Crystal, Method, Remark, Formation energy [eV/atom]
glassy Fe0.53B0.4C0.07, ML-DFT-r2SCAN, a learned potential made the glass, 0.06
amorphous Al67Y27Hf6 oxide, ML-r2SCAN+rVV10, a learned potential made the glass, -3.45
glassy Te0.55Pb0.45O1.55, ML-r2SCAN+rVV10, a learned potential made the glass, -1.18
glassy Ge0.05Te0.71Se0.24, ML-r2SCAN+rVV10, a learned potential made the glass, 0.09
amorphous Hf91Mg9 oxynitride with 64% N, ML-r2SCAN+rVV10, a learned potential made the glass, -2.38
amorphous Ge45S32Se23, ML-r2SCAN+rVV10, a learned potential made the glass, -0.17
"glassy silicon lanthanum oxynitride (La/(Si+La) = 0.49, N/(N+O) = 0.41)", ML-r2SCAN+rVV10, a learned potential made the glass, -2.59
glassy Ti0.57Sn0.43O2, ML-r2SCAN+rVV10, a learned potential made the glass, -2.66
glassy Al0.8Si0.12Hf0.08O1.6, ML-r2SCAN+rVV10, a learned potential made the glass, -3.24
melt-quenched amorphous Si-La-Zr-O (cation ratio Si:La:Zr = 94:4:2), ML-r2SCAN+rVV10, a learned potential made the glass, -3.02
amorphous H30C23Sc25N22 at 1.679 g/cm³, ML-r2SCAN+rVV10, a learned potential made the glass, -0.89
amorphous Ge58Se35Te7, ML-r2SCAN+rVV10, a learned potential made the glass, -0.03